Machine-learning estimates, not calculations

According to ML-predicted HSE06, the first-neighbour pair formed by substitutional Be on the Ge site and O at an interstitial site in SiGe, ordered as zinc blende (the real alloy is random) (remark: shallow levels aren't counted) has a 0/-2 level below the conduction band minimum of 1.05 eV.